Rough figures, taken from calculations and perturbed at random

{"compound": "rutile SnO2", "space_group": "P42/mnm", "system": "one In atom in place of a host Sn atom and the Zn-on-Sn substitution on neighbouring sites", "method": "approximate HSE06", "remark": "the host may rearrange around In_Sn–Zn_Sn(-1)", "-1/-2 level relative to the VBM [eV]": 1.67}
{"compound": "α-Al2O3", "system": "nearest-neighbour pair of Hf at a site normally held by Al and substitutional Cl on the O site", "method": "approximate HSE06", "position of the +2/+1 level above the VBM [eV]": 6.39}